Rb2Cd2Ti2O7 (P-31m, no. 162) by ML-r²SCAN shifted to the HSE06 gap => ideal solar cell efficiency for a 0.5 μm thick absorber with direct absorption only 0.0 %
ScBr3 (R-3, no. 148) by ML-r²SCAN+rVV10 => average phonon wavenumber 136 cm^-1